Surrogate-model predictions

the interface between iron(110) and VSi-terminated trivanadium silicide (001) (A15 type) was studied in ML-r2SCAN+rVV10 (remark: this method has passed no lab check, and failed one on pairs that react), where its work of separation equals 4.7 J/m².
cubic TmTl(110) grown on trigonal SrMg$_2$As$_2$(0001) was studied in ML-r2SCAN+rVV10 (remark: this method failed a lab check: work of separation), where its work of separation equals 1.21 J/m².
Within ML-r2SCAN+rVV10, hexagonal niobium diboride (10$\bar{1}$1) grown on cubic SmRh(110) is found to have a work of separation of 3.02 J/m².
rhombohedral LiPb(01$\bar{1}$2) grown on monoclinic tantalum trisulfide (10$\bar{1}$) was studied in ML-r2SCAN+rVV10, where its work of separation equals 0.72 J/m².
tetragonal Ba$_2$ZnN$_2$(001) grown on tetragonal barium titanate (100) was studied in ML-r2SCAN+rVV10, where its work of separation equals 3.11 J/m².
Cmcm Hf3AlN(010) on I41/amd WB(001) was studied in ML-r2SCAN+rVV10, where its work of separation equals 4.72 J/m².
Within ML-r2SCAN+rVV10, tetragonal molybdenum monoboride (001) grown on tetragonal yttrium tetraboride (001) is found to have a work of separation of 3.16 J/m².
tetragonal molybdenum disilicide (101) grown on cubic TiTc(100) was studied in ML-r2SCAN+rVV10, where its work of separation equals 5.19 J/m².
hexagonal LaZn$_5$(11$\bar{2}$1) grown on cubic Cu$_{15}$Si$_4$(100) was studied in ML-r2SCAN+rVV10, where its work of separation equals 2.77 J/m².
cubic lead titanate (110) grown on tetragonal magnesium germanium phosphide (110) was studied in ML-r2SCAN+rVV10, where its work of separation equals 1.49 J/m².
Within ML-r2SCAN+rVV10, cubic lanthanum aluminate (110) grown on orthorhombic Ca$_3$SiO(100) is found to have a work of separation of 1.13 J/m².
orthorhombic titanium monosilicide (110) grown on cubic bismuth silicon oxide (110) was studied in ML-r2SCAN+rVV10 (remark: this method failed a lab check: work of separation), where its work of separation equals 1.84 J/m².
Within ML-r2SCAN+rVV10, La(001) on ZnO(11−20) (wurtzite structure) (remark: this method failed a lab check: a work of adhesion's change between two substrates) is found to have a work of separation of 2.29 J/m².
tetragonal ditungsten boride (001) grown on orthorhombic barium titanate (100) was studied in ML-r2SCAN+rVV10 (remark: this method failed a lab check: work of separation), where its work of separation equals 4 J/m².
Within ML-r2SCAN+rVV10, tetragonal zirconium monosulfide (001) grown on orthorhombic Pd$_3$Te$_2$(010) is found to have a work of separation of 0.97 J/m².
monoclinic tantalum triselenide (10$\bar{1}$) grown on orthorhombic Cu$_2$SnTe$_3$(010) was studied in ML-r2SCAN+rVV10, where its work of separation equals 0.21 J/m².
Within ML-r2SCAN+rVV10, tetragonal tin(100) grown on hexagonal Ti$_2$GaN(10$\bar{1}$0) is found to have a work of separation of 1.51 J/m².
orthorhombic chrome carbide (100) grown on cubic LaPb$_3$(100) was studied in ML-r2SCAN+rVV10, where its work of separation equals 2.39 J/m².
orthorhombic Y$_3$Ge$_5$(011) grown on cubic yttrium phosphide (100) was studied in ML-r2SCAN+rVV10, where its work of separation equals 1.34 J/m².
Within ML-r2SCAN+rVV10, titanium disilicide (021) [Cmcm] grown on cubic lead selenide (111) (remark: this method failed a lab check: work of separation) is found to have a work of separation of 0.73 J/m².
P63/mmc BN(0001) on P63mc CdSe(0001)B was studied in ML-r2SCAN+rVV10, where its work of separation equals 0.27 J/m².
cubic gold(100) grown on cubic Sc$_3$InN(110) was studied in ML-r2SCAN+rVV10, where its work of separation equals 3.01 J/m².
Within ML-r2SCAN+rVV10, Pm-3m NdB6(111) on R3m MoS2(0001) (remark: this method failed a lab check: work of separation) is found to have a work of separation of 0.45 J/m².
cubic YPd$_3$(110) grown on cubic hafnium oxide (110) was studied in ML-r2SCAN+rVV10 (remark: this method failed a lab check: work of separation), where its work of separation equals 1.6 J/m².
rhombohedral diyttrium carbide (0001) grown on tetragonal CuBSe$_2$(110) was studied in ML-r2SCAN+rVV10 (remark: this method failed a lab check: work of separation), where its work of separation equals 1.9 J/m².
Within ML-r2SCAN+rVV10, hexagonal zirconium(10$\bar{1}$0) grown on triclinic magnesium pyrovanadate (001) (remark: this method failed a lab check: work of separation) is found to have a work of separation of 3.01 J/m².
Within ML-r2SCAN+rVV10, tetragonal iron platinum (100) grown on cubic lithium selenide (111) (remark: this method failed a lab check: work of separation) is found to have a work of separation of 1.53 J/m².
Within ML-r2SCAN+rVV10, tetragonal NbGa$_3$(101) grown on orthorhombic Y$_4$C$_5$(100) is found to have a work of separation of 1.76 J/m².
cubic lanthanum dihydride (111) grown on orthorhombic gadolinium orthogallate (110) was studied in ML-r2SCAN+rVV10 (remark: this method failed a lab check: work of separation), where its work of separation equals 1.44 J/m².
hexagonal tantalum diboride (10$\bar{1}$1) grown on tetragonal CoGa$_3$(100) was studied in ML-r2SCAN+rVV10, where its work of separation equals 2.77 J/m².
Within ML-r2SCAN+rVV10, Fm-3m TaN(100) on Im-3m Ta(100) is found to have a work of separation of 2.96 J/m².
P-3m1 Ag2F(10-10) on F-43m AlP(110) was studied in ML-r2SCAN+rVV10 (remark: this method failed a lab check: work of separation), where its work of separation equals 2.37 J/m².